Estimated by a model fitted to DFT

ML-predicted r²SCAN+rVV10 gives cubic Co2MnGa(100) on cubic LaPd3(100) a work of separation of 4.5 J/m².
ML-predicted r²SCAN+rVV10 gives cubic Ir(110) on orthorhombic PtSi(101) a work of separation of 4 J/m².
ML-predicted r²SCAN+rVV10 predicts that Fm-3m Co2MnSi(110) on I-42d MgSiAs2(110) (remark: this method failed a lab check: work of separation) has a work of separation of 2 J/m².
ML-predicted r²SCAN+rVV10 gives tetragonal TaMoN(001) on tetragonal BaZrN2(001) (remark: this method failed a lab check: work of separation) a work of separation of 0.8 J/m².
ML-predicted r²SCAN+rVV10 predicts that TaN(10-11) (P-6m2) on rhombohedral NaLuS2(0001) (remark: this method failed a lab check: work of separation) has a work of separation of 0.7 J/m².
ML-predicted r²SCAN+rVV10 predicts that Pb(001) on Al-ended Ta2AlC(0001) (211 MAX structure) (remark: this method has passed no lab check, and failed one on pairs that react) has a work of separation of 1.5 J/m².
ML-predicted r²SCAN+rVV10 predicts that Fm-3m Rb2O(110) on Fm-3m KBr(100) has a work of separation of 0.4 J/m².
ML-predicted r²SCAN+rVV10 gives Ba(110) on top of O-terminated PdCoO2(0001) (remark: this method has passed no lab check, and failed one on pairs that react) a work of separation of 4.4 J/m².
ML-predicted r²SCAN+rVV10 predicts that tetragonal InGaAs2(001) [zincblende (100)] on P-AuBr(001) has a work of separation of 0.3 J/m².
ML-predicted r²SCAN+rVV10 predicts that Fm-3m VN(100) on Pm-3m ErMg(100) has a work of separation of 2.6 J/m².
ML-predicted r²SCAN+rVV10 predicts that Mn5Si3-type Ti5Si3(10-11) on cubic AlP(110) (remark: this method failed a lab check: work of separation) has a work of separation of 2.2 J/m².
ML-predicted r²SCAN+rVV10 gives orthorhombic BaZnOS(010) on tetragonal InGaAs2(100) [zincblende (110)] a work of separation of 0.4 J/m².
ML-predicted r²SCAN+rVV10 gives Pbcn W2C(101) on Pm-3n Mo3Si(111) a work of separation of 5.3 J/m².
ML-predicted r²SCAN+rVV10 gives pyrochlore-type La2Zr2O7(110) on α-CaF2(110) a work of separation of 1 J/m².
ML-predicted r²SCAN+rVV10 predicts that cubic ScSe(100) on cubic GaAs(100) (remark: this method failed a lab check: work of separation) has a work of separation of 1.2 J/m².
ML-predicted r²SCAN+rVV10 gives orthorhombic NiSi(011) on orthorhombic TiGe2(111) a work of separation of 2.4 J/m².
ML-predicted r²SCAN+rVV10 gives tetragonal TiGa3(001) on cubic ZrB12(100) a work of separation of 3.8 J/m².
ML-predicted r²SCAN+rVV10 gives cubic Xe(110) on chalcopyrite CuAlTe2(001) a work of separation of 0.2 J/m².
ML-predicted r²SCAN+rVV10 gives tetragonal TaP(001) on hexagonal Be(0001) a work of separation of 4.6 J/m².
ML-predicted r²SCAN+rVV10 predicts that rhombohedral PdCoO2(01-12) on orthorhombic LaLuO3(100) (remark: this method failed a lab check: work of separation) has a work of separation of 1.4 J/m².
ML-predicted r²SCAN+rVV10 predicts that Tl(0001) on top of RuO2(101) (remark: this method has passed no lab check, and failed one on pairs that react) has a work of separation of 1 J/m².
ML-predicted r²SCAN+rVV10 gives orthorhombic Cu3Sn(021) on fcc Cu(111) a work of separation of 2.8 J/m².
ML-predicted r²SCAN+rVV10 predicts that Cu3Au-type VIr3(111) on hexagonal Cd(0001) has a work of separation of 2.7 J/m².
ML-predicted r²SCAN+rVV10 predicts that Fm-3m PtIn2(110) on P4/mcc NbTe4(100) has a work of separation of 0.9 J/m².